{"compound": "GaLi3K2O4", "space_group": "Ibam", "system": "neutral gallium monovacancy, gallium-rich environment", "method": "ML-r2SCAN+U", "defect formation energy [eV]": 8.15}
{"compound": "Ca4As2Se", "space_group": "I-42d", "system": "As vacancy", "method": "ML-r2SCAN+rVV10 with HSE06 band edges", "remark": "further charges may be stable", "(+1/0) level relative to the valence band maximum [eV]": 1.88}
{"compound": "Y4SrTe6", "space_group": "Cmcm", "method": "ML-HSE06", "estimated energy gap [eV]": 0.00}
{"compound": "TiPbGeO6", "space_group": "R3m", "method": "ML-r2SCAN", "ΔE_f [eV per atom]": -1.96}
{"compound": "Pt2Ge(11-21) contact to Ba2ZnBi2(010)", "method": "ML-r2SCAN+rVV10 with HSE06 band edges", "remark": "this method failed a lab check", "n-type Schottky barrier height [eV]": 0.18}
{"compound": "Zn3Si2B6Pb6O22", "space_group": "C2/m", "method": "ML-r2SCAN", "average electron effective mass [m0]": 0.84}
{"compound": "C7H12Br4O3S", "space_group": "P2_1", "method": "ML-r2SCAN+rVV10", "m_h* [m0]": 7.9}
{"compound": "Ti2GeAs4(111)", "space_group": "Fd-3m", "method": "ML-r2SCAN", "surface energy [J/m^2]": 0.72}